Output of a DFT surrogate for possibly hypothetical materials.

We ran ML-r²SCAN+D4 on cesium lithium chloride (Cs$_2$LiCl$_3$) in Cmcm and found that its ΔE$_f$ is -2.24 eV/atom. We ran ML-DFT-r2SCAN on thallium scandium selenide (Tl$_3$ScSe$_3$) in P2$_1$/m and found that its ΔE$_f$ is -1.01 eV/atom. We ran ML-r²SCAN+rVV10 on magnesium gallium arsenide (Mg$_3$GaAs$_3$) in Cm and found that its ΔE$_f$ is -0.60 eV/atom. We ran ML-DFT-r2SCAN on cuprous fluoride (CuF) in Fm$\bar{3}$m and found that its ΔE$_f$ is -1.00 eV/atom. When molybdenum cadmium boride (Mo$_3$Cd$_2$B$_4$) in P$\bar{3}$m1 is calculated with ML-DFT-r2SCAN, the ΔE$_f$ is -0.30 eV/atom. We ran ML-r²SCAN+rVV10 on KNiHF$_2$ in P2/m and found that its ΔE$_f$ is -1.84 eV/atom. When vanadium nickel hydride (VNiH$_3$) in Cmcm is calculated with ML-DFT-r2SCAN, the ΔE$_f$ is -0.16 eV/atom. We ran ML-DFT-r2SCAN on NiPt$_2$ intermetallic in C2/m and found that its ΔE$_f$ is -0.09 eV/atom.